Estimated by a model fitted to DFT

[surrogate HSE06] bixbyite In2O3 (Ia-3), Mg in place of one In atom next to an extra, interstitial Mn atom: binding energy with pair and constituents neutral = 2.67 eV
[surrogate HSE06] zinc-blende InP, substitutional F on the P sublattice paired with La in place of one In atom: energy lowering upon pairing, F_P(0) + La_In(0) → F_P–La_In(0) = 0.9 eV
[estimated HSE06] α-quartz SiO2, Te_O-F_i pair (remark: shallow levels aren't counted): charge transition level (0/-1) below the conduction band minimum = 4.21 eV
[surrogate HSE06] wurtzite AlN (P63mc), B_Al-Be_i complex: binding energy when E_F lies at the valence band's top = 0.6 eV
[ML-HSE06] silicon, nearest-neighbor pair of a N_i interstitial and an extra, interstitial Cu atom (remark: shallow levels aren't counted): position of the +1/0 level above the VBM = 0.14 eV
[ML-HSE06] θ-Al2O3, C on O's site next to interstitial Fe (remark: shallow levels aren't counted): +2/+1 thermodynamic level below the CBM = 4.44 eV
[ML-estimated HSE06] wurtzite GaN (P63mc), nearest-neighbor pair of tantalum substituting for gallium and a sulfur atom occupying a nitrogen site: charge-conserving binding energy for S_N(+1) + Ta_Ga(+2) → S_N–Ta_Ga(+3) = -1.27 eV
[ML-predicted r2SCAN] SnO, interstitial In atom carrying total charge +3, tetragonal: energy barrier for diffusion (excluding formation) = 0.81 eV
[ML-HSE06] rutile SnO2, nearest-neighbour configuration of the Al_Sn substitutional defect and a single Cl interstitial (remark: shallow levels aren't counted): position of the +2/+1 level above the VBM = 0.34 eV
[ML-estimated HSE06] 4H-SiC, single Cl interstitial and an extra C atom between lattice sites on neighbouring sites (remark: shallow levels aren't counted): +2/+1 thermodynamic level below the CBM = 2.74 eV
[ML-estimated HSE06] β-Ga2O3, interstitial Na next to interstitial O: charge-neutral pair binding energy = 1.51 eV
[ML-estimated HSE06] monoclinic HfO2 (P21/c), nearest-neighbor pair of interstitial F and Cu at a Hf site (remark: shallow levels aren't counted): transition level above valence band (0/-1) = 0.97 eV
[estimated HSE06] hexagonal La2O3, first-neighbour pair formed by Ni substituting for La and Al occupying one La site (remark: shallow levels aren't counted): -1/-2 ionization level above the VBM = 4.15 eV
[estimated HSE06] bulk 2H-WSe2, single Mn interstitial as a nearest neighbour of the Mo-on-W substitution: equilibrium binding energy at the conduction band's bottom = 0.05 eV
[surrogate HSE06] monoclinic ZrO2 (P21/c), one Mn atom in place of a host Zr atom paired with substitutional Ga on the O site at nearest-neighbour distance: binding energy (positive if they attract) (Ga_O(+5) + Mn_Zr(-1) → Ga_O–Mn_Zr(+4)) = 2.42 eV
[estimated HSE06] tetragonal SrTiO3, Na substituting for Sr paired with substitutional W on the Ti sublattice: reaction energy gain for Na_Sr(-1) + W_Ti(+2) → Na_Sr–W_Ti(+1) = 0.04 eV
[surrogate HSE06] β-silicon nitride, vanadium interstitial paired with aluminum incorporated on the silicon sublattice: binding energy (positive if they attract) (between neutral defects) = 3.97 eV
[ML-predicted r2SCAN] bixbyite Sc2O3, mobile interstitial N, q = +1: migration barrier = 1.75 eV
[ML-r2SCAN] TiC (Fm-3m), Cl_Ti bound to a nearest-neighbour Ti vacancy, rock-salt: migration barrier = 4.51 eV
[ML-HSE06] HfZrO4 (Pc), In on Hf's site next to La on Hf's site, an ordered alloy (remark: shallow levels aren't counted): ε(+2/+1) referenced to the valence band edge = 0.4 eV
[estimated HSE06] BN (F-43m), Hf_B substitution paired with substitutional Zn on the B sublattice: binding energy (positive if they attract) (Hf_B(-1) + Zn_B(-1) → Hf_B–Zn_B(-2)) = 0.02 eV
[ML-estimated HSE06] zinc-blende GaAs, C on As's site next to Cl on As's site: binding energy of the complex formed via C_As(-1) + Cl_As(+1) → C_As–Cl_As(0) = 0.4 eV
[ML-estimated HSE06] CuAu-I ordered InGaAs2, complex of substitutional Fe on the In site and a single In vacancy at nearest-neighbour separation, an ordered alloy (remark: shallow levels aren't counted): CBM-referenced depth of ε(-1/-2) = 0.13 eV
[ML-r2SCAN] BAs (F-43m), silicon migration by the interstitial mechanism, zinc-blende, charge +1: migration barrier = 1.43 eV